Machine-learning estimates, not calculations

estimated HSE gives arsenic at the titanium position adjacent to tungsten at the titanium position in rutile titanium(IV) oxide a pairing energy for As_Ti⁻ + W_Ti⁰ -> (As_Ti-W_Ti)⁻ (positive means attraction) of 0.09 eV.
surrogate HSE gives magnesium at the silicon position adjacent to scandium at the carbon position in 4H-carborundum a pairing energy for Mg_Si²⁻ + Sc_C⁰ -> (Mg_Si-Sc_C)²⁻ (positive means attraction) of 0.88 eV.
surrogate HSE predicts that scandium at the indium position adjacent to tantalum at the indium position in bixbyite diindium trioxide (Ia3̄) has a pairing energy for Fermi level at the host's own trapped hole's level (positive means attraction) of -0.07 eV.
ML-HSE predicts that zinc at the zirconium position adjacent to the iron interstitial in monoclinic zirconium(IV) oxide has a pairing energy for n-type limit, EF = Ec (positive means attraction) of 0.38 eV.